Estimated by a model fitted to DFT

monoclinic HfO2 (P21/c), In on Hf's site next to interstitial Mn / ML-predicted DFT-HSE06 (remark: shallow levels aren't counted) / triple donor level (2+/3+) above Ev 1.74 eV
rutile SnO2 (P42/mnm), C on O's site next to interstitial N / estimated DFT-HSE06 (remark: shallow levels aren't counted) / transition level (3+/5+) above Ev 1.27 eV
diamond cubic Si (Fd-3m), interstitial C next to interstitial Ni / ML-predicted DFT-HSE06 (remark: shallow levels aren't counted) / acceptor level (1−/0) above Ev 0.98 eV
cuprite (cuprous oxide), complex formed by Cu-site Lu and Cu-site Y / ML-estimated DFT-HSE06 (remark: shallow levels aren't counted) / double donor level (1+/2+) above Ev 1.25 eV
4H-SiC (P63mc), Mg on Si's site next to S on Si's site / ML-predicted DFT-HSE06 (remark: shallow levels aren't counted) / acceptor level (1−/0) above Ev 2.75 eV
2H-WS2 (P63/mmc), O on S's site next to interstitial O / ML-predicted DFT-HSE06 (remark: shallow levels aren't counted) / transition level (2−/0) above Ev 1.21 eV
corundum (alumina), complex formed by Al-site Sn and an Al monovacancy / ML-predicted DFT-HSE06 (remark: shallow levels aren't counted) / double acceptor level (2−/1−) above Ev 1.6 eV
cubic ceria, complex formed by O-site P and Ce-site Ta / ML-estimated DFT-HSE06 (remark: shallow levels aren't counted) / transition level (0/2+) above Ev 2.01 eV
wurtzite beryllium oxide, complex formed by O-site Te and an interstitial F atom / estimated DFT-HSE06 (remark: shallow levels aren't counted) / transition level (3−/1−) above Ev 8.9 eV
wurtzite AlN (P63mc), Sb on Al's site next to interstitial Cr / ML-predicted DFT-HSE06 (remark: shallow levels aren't counted) / double donor level (1+/2+) above Ev 3.07 eV
monoclinic gallium oxide, complex formed by O-site C and Ga-site Mo / ML-DFT-HSE06 (remark: shallow levels aren't counted) / donor level (0/1+) above Ev 2.9 eV
zinc-blende InP (F-43m), As on In's site next to Zn on In's site / surrogate DFT-HSE06 (remark: shallow levels aren't counted) / acceptor level (1−/0) above Ev 1.18 eV
bixbyite In2O3 (Ia-3), Hf on In's site next to interstitial vanadium (V, which isn't a vacancy) / ML-estimated DFT-HSE06 (remark: shallow levels aren't counted) / triple donor level (2+/3+) above Ev 1.98 eV
anatase TiO2 (I41/amd), Al on Ti's site next to Fe on Ti's site / surrogate DFT-HSE06 (remark: shallow levels aren't counted) / triple acceptor level (3−/2−) above Ev 3.57 eV
diamond (carbon), complex formed by an interstitial Mn atom and an interstitial Ni atom / surrogate DFT-HSE06 (remark: shallow levels aren't counted) / donor level (0/1+) above Ev 3.45 eV
bixbyite scandium oxide, complex formed by Sc-site Ca and Sc-site Zr / ML-estimated DFT-HSE06 (remark: shallow levels aren't counted) / transition level (2−/0) above Ev 5.43 eV
rutile germanium dioxide, complex formed by O-site C and O-site F / ML-estimated DFT-HSE06 (remark: shallow levels aren't counted) / transition level (3+/5+) above Ev 1.06 eV
HfZrO4 (Pc), B on Zr's site next to Ga on Zr's site, an ordered alloy / ML-predicted DFT-HSE06 (remark: shallow levels aren't counted) / transition level (2−/0) above Ev 1.42 eV
hafnon (hafnium silicate), complex formed by Hf-site Ba and Si-site Ta / ML-predicted DFT-HSE06 (remark: shallow levels aren't counted) / triple acceptor level (3−/2−) above Ev 6.43 eV
zinc-blende SiGe, complex formed by Ge-site Co and an interstitial F atom, alloy in an ordered configuration / ML-DFT-HSE06 (remark: shallow levels aren't counted) / donor level (0/1+) above Ev 0.25 eV
α-quartz SiO2 (P3221), Fe on Si's site next to Ge on Si's site / estimated DFT-HSE06 (remark: shallow levels aren't counted) / donor level (0/1+) above Ev 0.89 eV
wurtzite gallium nitride, complex formed by Ga-site K and an interstitial H atom / ML-predicted DFT-HSE06 (remark: shallow levels aren't counted) / acceptor level (1−/0) above Ev 0.92 eV
monoclinic zirconia (P2_1/c, no. 14), complex formed by Zr-site Si and Zr-site W / ML-DFT-HSE06 (remark: shallow levels aren't counted) / donor level (0/1+) above Ev 3.73 eV
CuAu-type InGaAs2, complex formed by As-site C and In-site Li, alloy in an ordered configuration / surrogate DFT-HSE06 (remark: shallow levels aren't counted) / acceptor level (1−/0) above Ev 0.12 eV
cubic Y2O3 (Ia-3), In on Y's site next to interstitial Na / ML-DFT-HSE06 (remark: shallow levels aren't counted) / transition level (1−/1+) above Ev 4.89 eV
2H-tungsten diselenide, complex formed by W-site Sc and a Se monovacancy / ML-estimated DFT-HSE06 (remark: shallow levels aren't counted) / donor level (0/1+) above Ev 0.29 eV
beta-silicon nitride, complex formed by N-site As and N-site As / surrogate DFT-HSE06 (remark: shallow levels aren't counted) / donor level (0/1+) above Ev 1.84 eV
rhombohedral lanthanum aluminate (R-3c, no. 167), complex formed by O-site C and La-site Zr / ML-predicted DFT-HSE06 (remark: shallow levels aren't counted) / transition level (1+/3+) above Ev 2.66 eV
cubic boron arsenide, complex formed by As-site P and B-site Sb / surrogate DFT-HSE06 (remark: shallow levels aren't counted) / donor level (0/1+) above Ev 1.23 eV
hexagonal La2O3 (P-3m1), C on O's site next to Zn on La's site / estimated DFT-HSE06 (remark: shallow levels aren't counted) / transition level (3+/5+) above Ev 2.45 eV
zinc-blende AlAs (F-43m), Nb on Al's site next to a vacancy of Al / ML-predicted DFT-HSE06 (remark: shallow levels aren't counted) / donor level (0/1+) above Ev 0.47 eV
diamond-cubic germanium (Fd-3m, no. 227), complex formed by a substitutional Re impurity and a substitutional Sn impurity / estimated DFT-HSE06 (remark: shallow levels aren't counted) / triple donor level (2+/3+) above Ev 0.12 eV